Machine-learning estimates, not calculations

## WC-type tantalum mononitride (P-6m2), vacancy-mediated W diffusion on the N sublattice
ML-estimated r2SCAN meta-GGA results
migration barrier: 4.78 eV

## monoclinic HZO (HfZrO4) (Pc), Re substituting for Zr paired with a F interstitial, ordered arrangement of the alloy atoms
ML-HSE06 hybrid DFT results
binding energy E_b (energy released on pairing) for neutral defects: 2.67 eV

## germanium (Ge), vacancy-mediated Sn diffusion on the Ge sublattice, 2- charge state
ML-r2SCAN meta-GGA results
migration barrier: 1.15 eV

## 4H-silicon carbide, Ga substituting for C paired with a H interstitial
ML-HSE06 hybrid DFT results
binding energy E_b (energy released on pairing) for E_F at midgap: 1.52 eV

## monoclinic gallium(III) oxide, Br substituting for O paired with Cl substituting for O
ML-HSE06 hybrid DFT results
binding energy E_b (energy released on pairing) for E_F at the CBM: -0.29 eV

## α-aluminum oxide, As substituting for Al paired with a Mn interstitial
ML-estimated HSE06 hybrid DFT results
remark: shallow levels aren't counted
(2-/3-) charge transition level above the VBM: 7.52 eV

## zinc telluride (ZnTe), interstitial Al diffusion, neutral charge state
estimated r2SCAN meta-GGA results
migration barrier: 1.02 eV

## cubic cerium dioxide, Al substituting for Ce paired with Ni substituting for Ce
ML-predicted HSE06 hybrid DFT results
remark: shallow levels aren't counted
(2-/3-) charge transition level above the VBM: 1.63 eV

## AlAs (F-43m), Lu migration by the vacancy mechanism, zinc-blende, on Al's site, paired with a vacancy of Al, charge -3
ML-r2SCAN meta-GGA results
migration barrier: 2.14 eV

## magnesia (MgO), B substituting for Mg paired with K substituting for Mg
estimated HSE06 hybrid DFT results
binding energy E_b (energy released on pairing) for (B_Mg-K_Mg)× formed from B_Mg• + K_Mg′: 1.25 eV

## CaF2 (Fm-3m), S on F's site next to a vacancy of Ca
surrogate HSE06 hybrid DFT results
remark: shallow levels aren't counted
(1+/0) charge transition level above the VBM: 3.4 eV

## rhombohedral LAO (R-3c), Be substituting for Al paired with interstitial O
ML-HSE06 hybrid DFT results
remark: shallow levels aren't counted
(2+/1+) charge transition level above the VBM: 0.42 eV

## m-hafnia, Ta substituting for Hf paired with a vanadium interstitial
surrogate HSE06 hybrid DFT results
binding energy E_b (energy released on pairing) for (Ta_Hf-vanadium_i)× formed from Ta_Hf× + vanadium_i×: 0.65 eV

## wurtzite beryllia (P63mc), B substituting for Be paired with Mg substituting for Be
estimated HSE06 hybrid DFT results
binding energy E_b (energy released on pairing) for (B_Be-Mg_Be)′ formed from B_Be′ + Mg_Be×: 0.75 eV

## hexagonal lanthana, Si substituting for La paired with Si substituting for La
ML-HSE06 hybrid DFT results
binding energy E_b (energy released on pairing) for (Si_La-Si_La)× formed from Si_La′ + Si_La•: 0.74 eV

## diamond (carbon), substitutional In dopant paired with a Mn interstitial
ML-predicted HSE06 hybrid DFT results
remark: shallow levels aren't counted
(2+/1+) charge transition level above the VBM: 0.2 eV

## zinc-blende ZnS (F-43m), interstitial Cu diffusion, 2+ charge state
estimated r2SCAN meta-GGA results
migration barrier: 0.46 eV

## monoclinic IGZO (InGaZnO4) (P2/m), Sc substituting for Ga paired with interstitial O, ordered arrangement of the alloy atoms
ML-predicted HSE06 hybrid DFT results
remark: shallow levels aren't counted
(0/2-) charge transition level above the VBM: 2.65 eV

## zinc-blende GaAs (F-43m), Ca on Ga's site next to Ta on Ga's site
estimated HSE06 hybrid DFT results
binding energy E_b (energy released on pairing) for (Ca_Ga-Ta_Ga)• formed from Ca_Ga′ + Ta_Ga••: 0.61 eV

## Si2N2O (Cmc21), C on O's site next to interstitial vanadium (V, which isn't a vacancy)
surrogate HSE06 hybrid DFT results
binding energy E_b (energy released on pairing) for (C_O-vanadium_i)• formed from C_O× + vanadium_i•: 3.18 eV

## zinc-blende SiGe (F-43m), As on Ge's site next to As on Si's site, an ordered alloy
estimated HSE06 hybrid DFT results
remark: shallow levels aren't counted
(2+/1+) charge transition level above the VBM: 0.52 eV

## monoclinic zirconium dioxide, Si substituting for Zr paired with a Be interstitial
surrogate HSE06 hybrid DFT results
remark: shallow levels aren't counted
(2+/0) charge transition level above the VBM: 3.95 eV

## alpha-quartz silicon dioxide, C substituting for O paired with a C interstitial
ML-predicted HSE06 hybrid DFT results
binding energy E_b (energy released on pairing) for (C_O-C_i)•• formed from C_O× + C_i••: 4.22 eV

## AlN (P63mc), vanadium migration by the interstitial mechanism, wurtzite, charge 0
ML-predicted HSE06 hybrid DFT results
migration barrier: 2 eV